Machine-learning estimates, not calculations

When a substitutional Sb dopant neighboring a vanadium interstitial defect in alpha-Ge is calculated with estimated DFT-HSE06, the binding energy (positive if they attract) (Sb_Ge(+1) + vanadium_i(0) + e⁻ → Sb_Ge–vanadium_i(0)) is 0.28 eV.
We ran estimated HSE06 on W_Ga + V_Ga complex [0] in Ga2O3 in C2/m (β-phase) and found that its migration energy is 3.02 eV.
We ran estimated HSE06 on the Sr_Hf substitutional defect with the Mn_Hf substitutional defect as its nearest neighbour in m-HfO2 and found that its charge-neutral pair binding energy is 1.06 eV.
We ran estimated HSE06 on the Li_Al-Ni_i complex in wurtzite AlN in P63mc (remark: shallow levels aren't counted) and found that its transition level above valence band (-1/-2) is 4.04 eV.